# Approximate values from a learned model for real and hypothetical materials (not calculations)

We ran ML-r²SCAN+rVV10 with HSE06 band edges on Os (0001) on a PbF2 (111) substrate and found that its n-type barrier height is 2.6 eV.

When Ir(111) on NaCl(001) (rock salt structure) is calculated with ML-r²SCAN+rVV10 with HSE06 band edges, the n-type barrier height is 3.6 eV.

We ran ML-r²SCAN+rVV10 with HSE06 band edges on Au (001) on a ScN (001) substrate and found that its n-type barrier height is 0.2 eV.

When Os(0001) on BaO(001) (rock salt structure) is calculated with ML-r²SCAN+rVV10 with HSE06 band edges, the n-type barrier height is 2.0 eV.

We ran ML-r²SCAN+rVV10 with HSE06 band edges on Ag (001) on a KTaO3 (110) substrate and found that its n-type barrier height is -0.4 eV.

When Al3Sc (111) on a BaO (110) substrate is calculated with ML-r²SCAN+rVV10 with HSE06 band edges, the n-type barrier height is 0.1 eV.

When Hf (0001) on a SrO (110) substrate is calculated with ML-r²SCAN+rVV10 with HSE06 band edges, the n-type barrier height is 0.5 eV.

We ran ML-r²SCAN+rVV10 with HSE06 band edges on Pt (001) on a PbF2 (111) substrate and found that its n-type barrier height is 3.2 eV.

When Ir (111) on a Sb2O3 (100) substrate is calculated with ML-r²SCAN+rVV10 with HSE06 band edges, the n-type barrier height is 1.5 eV.

When Pb (111) on a ZrO2-ended BaZrO3 (001) substrate is calculated with ML-r²SCAN+rVV10 with HSE06 band edges, the n-type barrier height is 1.7 eV.

We ran ML-r²SCAN+rVV10 with HSE06 band edges on Ni (001) on a La-ended La2SiO5 (010) substrate and found that its n-type barrier height is 2.4 eV.

We ran ML-r²SCAN+rVV10 with HSE06 band edges on Al (001) on a polar orthorhombic hafnia-structured ZrO2 (110) substrate and found that its n-type barrier height is 1.3 eV.

When Rh(001) on Ta2O5(110) (B-type pentoxide structure) is calculated with ML-r²SCAN+rVV10 with HSE06 band edges, the n-type barrier height is 2.0 eV.

When CuZn (110) on a TeO2 (100) substrate is calculated with ML-r²SCAN+rVV10 with HSE06 band edges, the n-type barrier height is 1.7 eV.

We ran ML-r²SCAN+rVV10 with HSE06 band edges on V(110) on ZnGa2O4(001) (spinel structure) and found that its n-type barrier height is 0.3 eV.

When Ga(010) on Bi2O3(010) (bismite structure) is calculated with ML-r²SCAN+rVV10 with HSE06 band edges, the n-type barrier height is 1.1 eV.

We ran ML-r²SCAN+rVV10 with HSE06 band edges on Zn (0001) on a TiO2-ended SrTiO3 (001) substrate and found that its n-type barrier height is 0.2 eV.

We ran ML-r²SCAN+rVV10 with HSE06 band edges on Cd (0001) on a ZnF2 (100) substrate and found that its n-type barrier height is 0.3 eV.

When Ru (0001) on a MgWO4 (010) substrate is calculated with ML-r²SCAN+rVV10 with HSE06 band edges, the n-type barrier height is 0.7 eV.

We ran ML-r²SCAN+rVV10 with HSE06 band edges on Cu3Au (111) on a GaN (11−20) substrate and found that its n-type barrier height is 1.4 eV.

We ran ML-r²SCAN+rVV10 with HSE06 band edges on Re (0001) on a ZnO (11−20) substrate and found that its n-type barrier height is 0.0 eV.

We ran ML-r²SCAN+rVV10 with HSE06 band edges on Na(110) on ZrO2(001) (tetragonal zirconia structure) and found that its n-type barrier height is 0.6 eV.

We ran ML-r²SCAN+rVV10 with HSE06 band edges on Tl (0001) on a WO3 (001) substrate and found that its n-type barrier height is 0.3 eV.

We ran ML-r²SCAN+rVV10 with HSE06 band edges on Hf (0001) on a SrF2 (110) substrate and found that its n-type barrier height is 2.3 eV.